Predictions of a model fitted to DFT for known or invented materials (not simulated directly).

| Compound | Space group | Case | Theory | Remark | Result |
|---|---|---|---|---|---|
| MnAl(001)/BaSnO3(100) stack | - | - | ML-r²SCAN+rVV10 | this method failed a lab check | interfacial work of separation 2.90 J/m2 |
| amorphous Fe75Cu25 | - | - | ML-r2SCAN | a learned potential made the glass; the modulus is about 15% above a fully relaxed glass's | E 133 GPa |
| MnMo(1 1 2) surface | P4/mmm, No. 123 | - | ML-r2SCAN | - | vacuum work function 3.89 eV |
| NaPrW2O8 | P-1, No. 2 | - | ML-r2SCAN | - | electron band mass 5.5 m0 |
| RbCuHoSe3 | P21/m, No. 11 | - | ML-r²SCAN+rVV10 | 4f levels left out | estimated Eg 0.00 eV |
| Ta(110) on a HfC(110) (rock salt type) substrate | - | - | ML-r²SCAN+rVV10 | this method failed a lab check | interfacial work of separation 5.15 J/m2 |
| Cd3BeS8 | R3 | - | ML-r2SCAN | - | bulk modulus 60 GPa |
| Ag2Ga2Se3S | C2 | S vacancy | ML-HSE06 | further charges may be stable | charge-state transition level (0/1-) referenced to the VBM 1.45 eV |
| amorphous Ge15Te41S44 | - | - | ML-r²SCAN+rVV10 | a learned potential made the glass | density (d) 4.13 g/cm3 |
| Ba2TiS4 | P21/c | (111) surface, from the bulk band edges | ML-r2SCAN | - | ionization potential (IP) 5.47 eV |
| Dy3Tl2Au2S3Cl7 | Pmmn, No. 59 | - | ML-r²SCAN and r²SCAN+rVV10 | - | high-frequency relative permittivity 4.53 |
| CaAu3Ga(1 0 0) surface | I4mm, No. 107 | - | ML-r2SCAN | - | surface energy per unit area 0.76 J/m2 |
| MgTc2N2 | P63/mmc | (10-10) surface | ML-r2SCAN | - | vacuum work function 4.07 eV |
| Li2CuVO4 | Pna21, No. 33 | - | ML-HSE06 | - | estimated Eg 2.81 eV |
| YFe4Al8(1 1 0) surface | I4/mmm, No. 139 | - | ML-r2SCAN | - | vacuum work function 4.06 eV |
| yttrium oxytungstate | Cm, No. 8 | - | ML-r2SCAN | - | electron band mass 4.9 m0 |